Neural-network predictions for known or invented materials (not simulated directly).

LiSrPO4 [P31c], (2-1-12) surface / ML-DFT-r2SCAN / specific surface energy: 0.8 J/m2
β-Al$_{0.75}$In$_{0.5}$Ga$_{0.75}$O$_3$–β-Ga$_{1.75}$In$_{0.25}$O$_3$ heterointerface, strained to β-Al$_{1.25}$In$_{0.25}$Ga$_{0.5}$O$_3$ ($\bar{2}$01) / an ML model of a dielectric-dependent hybrid + SOC (remark: this method failed a lab check) / valence band offset (β-Al$_{0.75}$In$_{0.5}$Ga$_{0.75}$O$_3$ relative to β-In$_{0.25}$Ga$_{1.75}$O$_3$): 0.2 eV